ML-r2SCAN+U gives Ca2CoPdO5 (Cmc21) (for T = 300 K) a lattice thermal conductivity κ_pure of isotopically pure material of 4.6 W/mK.

ML-r2SCAN gives Cu7Si2 (P-3m1) an estimated bandgap energy of 0.00 eV.

ML-r2SCAN+rVV10 gives CuPd(110) on B-terminated vanadium diboride (0001) (aluminium diboride type) (remark: this method failed a lab check) a W_sep of 3.76 J m-2.

ML-r2SCAN+rVV10 gives Mg3BeS4 (R3m) an average electron effective mass of 0.36 mₑ.

ML-r2SCAN+rVV10 gives glassy Si0.62Y0.38O1.08N0.49 (remark: a learned potential made the glass) a density of 3.78 g/cc.

ML-HSE06 gives the (110) face of PrVO4 (I41/amd) (from the bulk band edges) (remark: 4f levels left out) a valence band maximum below the vacuum level of 8.65 eV.

ML-r2SCAN gives the (021) face of Cs2UO2Cl4 (C2/m) a valence band maximum below the vacuum level of 6.73 eV.

ML-r2SCAN+rVV10 predicts that Y2Ga9P3S4O9 (P-1) (temperature: 300) has an average lattice thermal conductivity κL at room temperature without isotope scattering (Boltzmann transport equation, r2SCAN) of 5.6 W/mK.